- LiBi2PaS6 (R3): ML-r²SCAN+rVV10 distance to the next valence band 0.22 eV
- ScInTeO6 (P-31c): ML-r²SCAN distance to the next valence band 0.00 eV